# Values estimated by a neural network for possibly hypothetical materials

crystal	symmetry	case	method	remark	result
Pt3Hg2Bi2	R-3m	(01-18) surface	ML-r2SCAN+rVV10	-	surface energy per unit area 0.80 J/m²
Hf-Ba-Al-O-N glass (cation ratio Hf:Ba:Al = 67:26:7, N/(N+O) = 0.15)	-	-	ML-r2SCAN+rVV10	a learned potential made the glass	mass density 7.79 g/cm^3
CdHg4Se5	I-4m2	-	ML-r2SCAN+rVV10	-	predicted energy gap 0.00 eV
Au2Ca3La	P21/m	-	ML-DFT (r2SCAN)	-	intraband plasma energy at the r2SCAN level 2.12 eV
Hf2Ti4Zn7	R-3m	-	ML-DFT (r2SCAN)	-	G 69 GPa
amorphous Sb54Mg46 oxynitride with 29% N	-	-	an ML model of a learned potential	-	mass density 4.47 g/cm^3
GeS4Sn3	R3	Sn-on-S antisite defect (Sn_S), at the chemical potential limit most favorable to the defect	ML-r2SCAN+rVV10 with HSE06 band edges	further charges may be stable	formation energy (EF = Eg/2) 1.70 eV
HfZrNbOx glass (Hf:Zr:Nb = 56:39:5)	-	-	ML-r2SCAN+rVV10	a learned potential made the glass	formation energy E_f -3.65 eV atom⁻¹